{"formula": "monoclinic SnZnY2(001) surface", "sg": "P2_1/m", "xc": "ML-r2SCAN", "E_surf [J/m2]": 1.0}
{"formula": "orthorhombic Ti8C3P2(111) surface", "sg": "C222", "xc": "ML-r2SCAN", "E_vac − EF [eV]": 3.7}
{"formula": "monoclinic C2H7AgN6O", "sg": "P2_1/c", "case": "calculated at 300 K", "xc": "ML-r2SCAN", "isotope-pure lattice thermal conductivity (LTC) [W/(m K)]": 1.2}
{"formula": "Pm-3m TmMg(110) on R-3 CaPdF6(01-12)", "xc": "ML-r2SCAN+rVV10 with HSE06 band edges", "remark": "this method failed a lab check; 4f levels left out", "Ec − EF at the interface [eV]": 1.0}
{"formula": "monoclinic CaHF3", "sg": "P2_1/c", "xc": "ML-r2SCAN+rVV10", "electron effective mass [m_e]": 0.6}
{"formula": "junction between β-(AlxGa1−x)2O3 (x = 0.25) and β-Al1.25In0.25Ga0.5O3 on a (010) β-Al1.25Ga0.75O3 substrate", "xc": "an ML model of a dielectric-dependent hybrid + spin-orbit coupling", "remark": "this method failed a lab check", "valence band offset Ev(β-Al0.5Ga1.5O3) − Ev(β-Al1.25In0.25Ga0.5O3) [eV]": 0.2}
{"formula": "ScPt3Sb", "sg": "Pma2", "xc": "ML-r2SCAN", "formation energy [eV per atom]": -0.8}
{"formula": "SbBO3", "sg": "Cc", "xc": "ML-r2SCAN", "ε∞": 3.5}